ML estimates for materials that may not exist (not first-principles results):

compound & symmetry & theory & ε″ (interband, 3 eV) \\
\hline
SrInSn$_{6}$ & No. 38 & ML-r2SCAN & 10.3 \\